Estimated by a model fitted to DFT

Calculations on a Li_Hf substitution next to a Sr_Hf substitution in baddeleyite-type HfO2 with surrogate HSE06 (remark: shallow levels aren't counted) yield a -3/-5 transition level relative to the CBM (downward) of 3.03 eV.
Calculations on Cl on the Te site paired with Y substituting for Zn in zinc-blende ZnTe with ML-predicted HSE06 (remark: shallow levels aren't counted) yield a +2/0 transition level relative to the CBM (downward) of 0.9 eV.
With ML-estimated HSE06, we obtain for an extra O atom between lattice sites next to the Te_N substitutional defect in beta-Si3N4 (P63/m) (remark: shallow levels aren't counted) a CBM-referenced depth of ε(+2/+1) of 5.26 eV.
With ML-predicted HSE06, we obtain for a pair made of a substitutional beryllium impurity at the gallium site and an interstitial vanadium atom in wurtzite gallium nitride (No. 186) (remark: shallow levels aren't counted) an E_c − ε(+2/+1) of 1.15 eV.
With ML-estimated HSE06, we obtain for a complex of Be in place of one Zr atom and Ta substituting for Hf in HfZrO4 (Pc) (an ordered alloy) (remark: shallow levels aren't counted) a transition level below conduction band (-2/-3) of 0.31 eV.
With surrogate HSE06, we obtain for carbon at a magnesium site paired with an iron interstitial in MgO (Fm-3m) (remark: shallow levels aren't counted) a distance of the -1/-2 level below the conduction band of 1.13 eV.
With estimated HSE06, we obtain for C on O's site next to Na on La's site in hexagonal La2O3 (remark: shallow levels aren't counted) a depth of the +4/+2 level below the CBM of 2.45 eV.
With estimated HSE06, we obtain for the Mg_Ti-Cu_i pair in anatase TiO2 (remark: shallow levels aren't counted) a transition level below conduction band (+3/+2) of 3.01 eV.
With ML-estimated HSE06, we obtain for a Sc vacancy next to interstitial Cr in cubic Sc2O3 (remark: shallow levels aren't counted) a transition level below conduction band (+1/0) of 4.6 eV.
With estimated HSE06, we obtain for the nearest-neighbour configuration of one Si atom in an interstitial position and one Fe atom in an interstitial position in diamond cubic Si (Fd-3m) (remark: shallow levels aren't counted) a transition level below conduction band (+1/0) of 0.7 eV.
Calculations on the Co_i-Mn_i complex in litharge-type SnO with ML-HSE06 (remark: shallow levels aren't counted) yield an energy of the +3/+2 transition below the conduction band bottom of 0.51 eV.
Calculations on a Mn interstitial beside a Lu atom occupying a B site in h-BN (P63/mmc) with ML-predicted HSE06 (remark: shallow levels aren't counted) yield an energy of the +2/+1 transition below the conduction band bottom of 3.68 eV.
Calculations on Ag on Zr's site next to Ta on Zr's site in ZrSiO4 (I41/amd) with ML-estimated HSE06 (remark: shallow levels aren't counted) yield a transition level below conduction band (-2/-3) of 0.51 eV.
With ML-predicted HSE06, we obtain for substitutional sulfur on the oxygen sublattice beside a Cl_O substitution in cubic In2O3 (remark: shallow levels aren't counted) a +5/+3 level below the conduction band minimum of 2.04 eV.
With ML-estimated HSE06, we obtain for P on the As sublattice as a nearest neighbour of a single N atom replacing As in zinc-blende BAs (remark: shallow levels aren't counted) a CBM-referenced depth of ε(0/-1) of 0.26 eV.
With ML-predicted HSE06, we obtain for a single Li atom replacing Al and F on the O sublattice on neighbouring sites in alpha-Al2O3 (remark: shallow levels aren't counted) a transition level below conduction band (0/-1) of 6.97 eV.
With estimated HSE06, we obtain for the Cd_Sn-Hf_Sn complex in rutile SnO2 (P42/mnm) (remark: shallow levels aren't counted) a -1/-2 transition level relative to the CBM (downward) of 1.49 eV.
With ML-estimated HSE06, we obtain for a vacancy of O next to interstitial N in quartz (SiO2) (P3221) (remark: shallow levels aren't counted) a transition level below conduction band (0/-1) of 2.28 eV.
With surrogate HSE06, we obtain for the La_Mo-Se_S complex in 2H-MoS2 (P63/mmc) (remark: shallow levels aren't counted) a transition level below conduction band (+1/0) of 1.32 eV.
With ML-predicted HSE06, we obtain for Sn substituting for C and the Re_C substitutional defect side by side in C (Fd-3m) (remark: shallow levels aren't counted) a +3/+2 transition level relative to the CBM (downward) of 4.26 eV.
Calculations on an extra, interstitial H atom beside a Co interstitial in rhombohedral LaAlO3 with surrogate HSE06 (remark: shallow levels aren't counted) yield a depth of the +2/0 level below the CBM of 1.31 eV.
Calculations on the La_Zr-Zr_i complex in monoclinic ZrO2 (P21/c) with surrogate HSE06 (remark: shallow levels aren't counted) yield a +1/0 transition level relative to the CBM (downward) of 0.81 eV.
With surrogate HSE06, we obtain for a complex of Ge replacing a Ga atom and S at an As site in zinc-blende GaAs (remark: shallow levels aren't counted) a transition level below conduction band (+2/0) of 0.42 eV.
With ML-predicted HSE06, we obtain for a single Al atom replacing W as a nearest neighbour of the W monovacancy in bulk 2H-WS2 (remark: shallow levels aren't counted) a transition level below conduction band (-1/-2) of 0.95 eV.
With ML-predicted HSE06, we obtain for the C_i defect as a nearest neighbour of one K atom in an interstitial position in beta-Ga2O3 (remark: shallow levels aren't counted) a transition level below conduction band (+3/+2) of 2.17 eV.
Calculations on the Sn-on-In substitution immediately neighbouring the N_i defect in InGaZnO4 (P2/m) (an ordered alloy) with ML-predicted HSE06 (remark: shallow levels aren't counted) yield a transition level below conduction band (+2/+1) of 1.68 eV.